Surrogate-model predictions

crystal  theory  remark  work per unit area to separate the interface into two free surfaces [J/m²]
Fm-3m PaAs(100) on P63/mmc NiSb(10-11)  ML-estimated r2SCAN+rVV10  -  2.21
Mo2N(101) grown on CuS(0001)  ML-estimated r2SCAN+rVV10  -  3.62
HfC(100) grown on CuPN2(101)  ML-estimated r2SCAN+rVV10  this method failed a lab check: work of separation  2.37
FeRh(111) grown on PbSe(100)  ML-estimated r2SCAN+rVV10  this method failed a lab check: work of separation  1.63